Neural-network predictions (not simulated directly):

When a neutral O monovacancy (V_{O}) in ordered Si0.75Ge0.25O2 (space group P2/m, no. 10) is calculated with ML-r2SCAN, the net magnetic moment of the vacancy supercell relative to the pristine supercell is 0.004 μB.

When a neutral Ni monovacancy (V_{Ni}) in Cd1 Ni2 S3 Sn1 Te1 (space group Cm, no. 8) is calculated with ML-r2SCAN, the net magnetic moment of the vacancy supercell relative to the pristine supercell is 0.278 μB.

We ran ML-r2SCAN on a neutral In vacancy in Y2InP (space group P63/mmc) and found that its net magnetic moment of the vacancy supercell relative to the pristine supercell is 0.001 μB.

When a neutral S monovacancy (V_{S}) in Bi3 Ga1 S6 (space group P21/m, no. 11) is calculated with ML-HSE06+D3, the net magnetic moment of the vacancy supercell relative to the pristine supercell is -0.002 μB.

We ran ML-r2SCAN on a neutral N vacancy in Ti3WP2N (space group Fd-3m) and found that its net magnetic moment of the vacancy supercell relative to the pristine supercell is -0.002 μB.

When a neutral N vacancy in InGe3N3 (space group P63mc) is calculated with ML-r2SCAN, the net magnetic moment of the vacancy supercell relative to the pristine supercell is 0.147 μB.

We ran ML-r2SCAN on a neutral Fe monovacancy (V_{Fe}) in Fe3 Ga4 Si1 (space group P-1, no. 2) and found that its net magnetic moment of the vacancy supercell relative to the pristine supercell is 1.797 μB.

We ran ML-r2SCAN on a neutral Ni monovacancy (V_{Ni}) in Cu3 Mo2 Ni3 W1 (space group Pmmn, no. 59) and found that its net magnetic moment of the vacancy supercell relative to the pristine supercell is -0.001 μB.

We ran ML-r²SCAN+rVV10 on a neutral Hg vacancy in HgSnBi2 (space group Pmmn) and found that its net magnetic moment of the vacancy supercell relative to the pristine supercell is 0.001 μB.

We ran ML-r2SCAN on a neutral O monovacancy (V_{O}) in O12 Sr1 Ta4 Tl3 (space group R-3m, no. 166) and found that its net magnetic moment of the vacancy supercell relative to the pristine supercell is -0.002 μB.

When a neutral H monovacancy (V_{H}) in H6 Hf2 Li6 U1 (space group P-31m, no. 162) is calculated with ML-r2SCAN, the net magnetic moment of the vacancy supercell relative to the pristine supercell is 0.260 μB.

When a neutral Ir monovacancy (V_{Ir}) in Ir2 Sc7 Te2 (space group Imm2, no. 44) is calculated with ML-r2SCAN, the net magnetic moment of the vacancy supercell relative to the pristine supercell is 0.004 μB.

We ran ML-HSE06+D3 on a neutral Te monovacancy (V_{Te}) in Fe1 Te3 Y1 (space group Cmc21, no. 36) and found that its net magnetic moment of the vacancy supercell relative to the pristine supercell is 0.054 μB.

We ran ML-r²SCAN+rVV10 on a neutral Ru monovacancy (V_{Ru}) in As5 Ru2 (space group C2/c, no. 15) and found that its net magnetic moment of the vacancy supercell relative to the pristine supercell is 0.000 μB.

When a neutral Sc vacancy in ScAl (space group I-4) is calculated with ML-r2SCAN, the net magnetic moment of the vacancy supercell relative to the pristine supercell is 0.006 μB.

We ran ML-r2SCAN on a neutral C monovacancy (V_{C}) in C7 Hf8 (space group C2/m, no. 12) and found that its net magnetic moment of the vacancy supercell relative to the pristine supercell is -0.003 μB.

When a neutral Ag monovacancy (V_{Ag}) in Ag2 Ca1 S4 Ti1 (space group Ama2, no. 40) is calculated with ML-r2SCAN, the net magnetic moment of the vacancy supercell relative to the pristine supercell is -0.003 μB.

We ran ML-r2SCAN on a neutral N monovacancy (V_{N}) in ordered Zr2.5Ti0.5N (space group P2/m, no. 10) and found that its net magnetic moment of the vacancy supercell relative to the pristine supercell is 0.003 μB.

When a neutral C vacancy in Nb4SiC3 (space group P63/mmc) is calculated with ML-r2SCAN, the net magnetic moment of the vacancy supercell relative to the pristine supercell is 0.001 μB.

We ran ML-r2SCAN on a neutral O monovacancy (V_{O}) in La1 O6 Sr2 Ta1 (space group C2/m, no. 12) and found that its net magnetic moment of the vacancy supercell relative to the pristine supercell is -0.002 μB.

We ran ML-r2SCAN on a neutral N monovacancy (V_{N}) in N1 Pt1 Sr3 (space group Pnma, no. 62) and found that its net magnetic moment of the vacancy supercell relative to the pristine supercell is -0.002 μB.

When a neutral Sn vacancy in Ti2Mn3Sn4O16 (space group I-4m2) is calculated with ML-r²SCAN+U, the net magnetic moment of the vacancy supercell relative to the pristine supercell is -1.872 μB.

When a neutral Ag monovacancy (V_{Ag}) in Ag1 K5 P2 (space group P63/mmc, no. 194) is calculated with ML-r²SCAN+rVV10, the net magnetic moment of the vacancy supercell relative to the pristine supercell is 1.001 μB.

When a neutral Fe monovacancy (V_{Fe}) in Al4 Au3 Fe1 (space group Pmmn, no. 59) is calculated with ML-r2SCAN, the net magnetic moment of the vacancy supercell relative to the pristine supercell is 1.645 μB.